Neither calculated nor measured, every value below is a machine-learned model's estimate of what the named method would find. Some random noise has been added.

Question: For Si (Fd-3m) containing interstitial Ta attached to a complex of one vacancy and three Zn on adjoining lattice sites (remark: all defects neutral), what is the interstitial-to-cluster binding energy in surrogate HSE06? Answer: about 2.4 eV.
The defect-pair binding energy (all species neutral, positive for attraction) for a defect pair in SiGe, ordered as zinc blende (the real alloy is random) with substitutional Li on the Si site next to C at an interstitial site, according to surrogate HSE06, is 2.0 eV.
With exchange and correlation described by surrogate HSE06, the binding energy for the nearest-neighbour configuration of Ni at a site normally held by Ge and P substituting for Ge in SiGe (F-43m) (remark: all defects neutral) is 1.63 eV.
In this work, the defect-pair binding energy for the 1NN complex of Sb on a host lattice site with the Pd_i defect in silicon (remark: all defects neutral) at the surrogate HSE06 level is 0.23 eV.
If surrogate HSE06 is used for the Cr interstitial bound to a cluster of three Ge substituted next to a vacancy in Si (Fd-3m) (remark: all defects neutral), the resulting binding energy of the added interstitial is 2.7 eV.
